Surrogate-model predictions

Within ML-estimated HSE06, Be on Al's site next to C on O's site in α-Al2O3 (remark: shallow levels aren't counted) is found to have a (+5/+3) level measured from the valence band maximum of 1.4 eV.